compound & symmetry & method & long-wavelength index of refraction \\
\hline
Co(NH3)6(SeCN)F2 & C2/m & ML-r2SCAN+rVV10 shifted to the HSE06 gap & 1.7 \\
Zn2PCl & I-42d & ML-r2SCAN shifted to the HSE06 gap & 2.3 \\